# Neural-network predictions (not calculations)

[ML-r2SCAN+rVV10 with HSE06 band edges] P63/mmc NiAs(10-10) on Pnma NdRhO3(001) (remark: this method failed a lab check; 4f levels left out): hole barrier = 1.29 eV